Estimates for ideal, clean interfaces

ML-r2SCAN+rVV10 predicts that ZrTe₅(010)/trigonal La₂O₃(0001) (remark: this method failed a lab check: work of separation) has a work per unit area to separate the interface into two free surfaces of 0.32 J/m2.